Values estimated by a neural network:

[ML-r²SCAN shifted to the HSE06 gap] K3Po3RhO8 (space group R-3m): refractive index at 589 nm (across c) = 2.52
[ML-r²SCAN shifted to the HSE06 gap] CsMgAs (space group P4/nmm, tetragonal): refractive index at 589 nm (across c) = 2.93
[ML-r²SCAN shifted to the HSE06 gap] Fr4MnO5 (space group I4, tetragonal): refractive index at 589 nm (across c) = 2.15
[ML-r²SCAN shifted to the HSE06 gap] ordered Cs0.25K0.25Na0.5Li3SiO4 (space group I4/m, tetragonal): refractive index at 589 nm (across c) = 1.62
[ML-r²SCAN shifted to the HSE06 gap] Ce3InFS7 (space group R3m): refractive index at 589 nm (across c) = 3.59
[ML-r²SCAN shifted to the HSE06 gap] Zr2FeMgBi2 (space group I-42d, tetragonal): refractive index at 589 nm (across c) = 5.81
[ML-r²SCAN+rVV10 shifted to the HSE06 gap] As4O6S4 (space group I-4c2): refractive index at 589 nm (across c) = 2.16
[ML-r²SCAN shifted to the HSE06 gap + SOC] BiTiSbO6 (space group P-31c, trigonal): refractive index at 589 nm (across c) = 2.37
[ML-r²SCAN+U shifted to the HSE06 gap] CoVO4 (space group I-4, tetragonal): refractive index at 589 nm (across c) = 2.07
[ML-r²SCAN+U shifted to the HSE06 gap] Bi2MnSnO6 (space group R3, rhombohedral): refractive index at 589 nm (across c) = 2.37
[ML-r²SCAN+rVV10 shifted to the HSE06 gap] LiHoTeSe (space group P3): refractive index at 589 nm (across c) = 2.78
[ML-r²SCAN shifted to the HSE06 gap] Ruddlesden–Popper SrDy2Al2O7: refractive index at 589 nm (across c) = 1.92
[ML-r²SCAN shifted to the HSE06 gap + SOC] PbBi2O4 (space group R3m): refractive index at 589 nm (across c) = 2.84
[ML-r²SCAN+rVV10 shifted to the HSE06 gap] RbYTl2Cl6 (space group R3): refractive index at 589 nm (across c) = 1.83
[ML-r²SCAN+rVV10 shifted to the HSE06 gap] Ba3InN3 (space group P6_3/m, hexagonal): refractive index at 589 nm (across c) = 2.81
[ML-r²SCAN shifted to the HSE06 gap] KAg7S4 (space group P4/n): refractive index at 589 nm (across c) = 3.06